{"formula": "Rb2MoICl5", "sg": "I4mm", "xc": "ML-r2SCAN+U+rVV10", "hole mass [m_e]": 2.20}
{"formula": "CrSbGeO6", "sg": "P42nm", "xc": "ML-r2SCAN", "hole mass [m_e]": 9.3}
{"formula": "Ca5Ge3", "sg": "P63/mcm", "xc": "ML-r2SCAN, quasi-harmonic to first order", "mean linear thermal expansion at 300 K by r2SCAN [10⁻⁶/K]": 16.0}
{"formula": "Be2C", "sg": "Fm-3m", "case": "beryllium-site lithium (LiBe)", "xc": "ML-r2SCAN with HSE06 band edges", "remark": "further charges may be stable", "transition level above valence band (0/-1) [eV]": 0.00}
{"formula": "amorphous Sc0.46Si0.38La0.16O1.69", "xc": "ML-r2SCAN", "remark": "a learned potential made the glass", "predicted gap with tail states [eV]": 4.33}
{"formula": "Mn2In3O8", "sg": "P4332", "xc": "ML-r2SCAN+U", "bulk modulus [GPa]": 150}
{"formula": "Cu (001)/SrHfO3 (001) (orthorhombic perovskite type) interface", "xc": "ML-r2SCAN+rVV10", "remark": "this method failed a lab check", "work of separation [J/m²]": 1.27}
{"formula": "amorphous Ga0.15Sn0.11Se0.74", "xc": "ML-r2SCAN+rVV10", "remark": "a learned potential made the glass", "formation energy [eV/atom]": -0.28}